Rough figures, taken from calculations and perturbed at random

Q: What does approximate DFT-HSE06 give for migration of the nickel interstitial in SiC (silicon carbide) [P6₃mc] (4H, neutral charge state)?
A: The migration barrier (within the (0 0 1) plane) is 1.7 eV.

Q: What does approximate DFT-HSE06 give for Be on Ga's site next to Sc on Ga's site in wurtzite GaN [P63mc]?
A: The binding energy (positive if they attract) (Be_Ga(-1) + Sc_Ga(0) → Be_Ga–Sc_Ga(-1)) is 0.05 eV.

Task: estimate the approximate DFT-HSE06 result for a sulfur–vacancy defect pair (S_O–V_O) in monoclinic hafnium oxide [P2₁/c] (remark: S_O–v_O(+8) is lower with its parts further apart; S_O–v_O(+8) has rearranged away from the named sites; S_O–v_O(+8) may not be converged; S_O–v_O(+6) is lower with its parts further apart; S_O–v_O(+6) has rearranged away from the named sites; S_O–v_O(+6) may not be converged; the host may rearrange around S_O–v_O(+6); the host may rearrange around S_O–v_O(+8); a level of S_O–v_O may be missing).
Answer: transition level above valence band (+8/+6) 0.65 eV

Q: What does approximate DFT-HSE06 give for a phosphorus–fluorine defect pair (P_Si–Fᵢ) in alpha-quartz silica [P3₂21] (remark: the host may rearrange around P_Si–F_i(-2); F_i can rearrange into a lower defect)?
A: The binding energy (positive if they attract) (P_Si(-1) + F_i(-1) → P_Si–F_i(-2)) is -0.32 eV.

Q: What does approximate DFT-HSE06 give for Al on Hf's site next to N on O's site in HfZrO4 [Pc] (an ordered alloy)?
A: The transition level above valence band (+3/+1) is 1.71 eV.

Task: estimate the approximate DFT-HSE06 result for a germanium–hydrogen defect pair (Ge_Si–Hᵢ) in diamond cubic silicon.
Answer: binding energy (positive if they attract) (between neutral defects) -0.03 eV

Task: estimate the approximate DFT-r2SCAN result for migration of the beryllium interstitial in Al₂O₃ (alumina) [R3̄c] (corundum, 2+ charge state).
Answer: migration barrier (in all three dimensions) 1.68 eV

Q: What does approximate DFT-HSE06 give for a germanium–carbon defect pair (Ge_C–Cᵢ) in diamond (carbon)?
A: The binding energy (positive if they attract) (Ge_C(0) + C_i(-1) → Ge_C–C_i(-1)) is 2.3 eV.